Surrogate-model predictions

Fm-3m TaN(100) on Fd-3m LiGa(111); ML-estimated r2SCAN+rVV10; work per unit area to separate the interface into two free surfaces 1.57 J/m2
Cmcm CrB(111) on P63mc AlN(10-10); ML-estimated r2SCAN+rVV10 (remark: this method failed a lab check: work of separation); work per unit area to separate the interface into two free surfaces 2.08 J/m2
LaMg₂(110)/YIr₂(110) interface; ML-estimated r2SCAN+rVV10; work per unit area to separate the interface into two free surfaces 3.68 J/m2
Cr₃C₂(101)/Pd₇Se₄(110) interface; ML-estimated r2SCAN+rVV10; work per unit area to separate the interface into two free surfaces 3.26 J/m2